Q: What does ML-r²SCAN + SOC give for tetragonal SrIF (space group P4/nmm, No. 129)?
A: The conduction-band spin-splitting coefficient α is 0.0000 eV Å.

Q: What does ML-r²SCAN + SOC give for tetragonal In5AuCs3 (space group I4/m, No. 87)?
A: The conduction-band spin-splitting coefficient α is 0.0000 eV Å.

Task: estimate the ML-r²SCAN + SOC result for C20H20O4I2N4 (space group P-1).
Answer: conduction-band spin-splitting coefficient α 0.0000 eV Å

Task: estimate the ML-r²SCAN + SOC result for CsK2LiCl4 (space group Cmcm).
Answer: conduction-band spin-splitting coefficient α 0.0000 eV Å